formula & space group & method & predicted VBM–CBM gap [eV] \\
\hline
LaSiO3 & P21/c & ML-HSE & 5.3 \\
KSrMgMn$_2$As$_3$ & P2$_1$ & ML-HSE & 1.7 \\
C$_6$F$_8$B$_2$O$_4$ & P$\bar{1}$ & ML-HSE & 4.7 \\
Y8As3PTe4 & R-3m & ML-HSE & 0.0 \\
HgAl$_4$Sb$_4$S & R3m & ML-HSE06+D3 & 1.0 \\
Na$_2$MgGeTe$_4$ & I$\bar{4}$2m & ML-HSE & 1.0 \\
ordered Zn$_{0.7}$Hg$_{0.3}$Se$_{0.4}$S$_{0.6}$ & Cmc2$_1$ & ML-HSE & 1.8 \\
LiZn$_2$BS$_4$ & Pnma & ML-HSE & 4.1 \\